Surrogate-model predictions

We ran ML-estimated r²SCAN+rVV10 on a film of cubic Ni₃Ge(111) on cubic carbon(111) (remark: this method failed a lab check: work of separation) and found that its W_sep is 5.53 J/m^2.
We ran ML-estimated r²SCAN+rVV10 on a film of cubic YbHg(100) on cubic titanium carbide (100) and found that its W_sep is 2.14 J/m^2.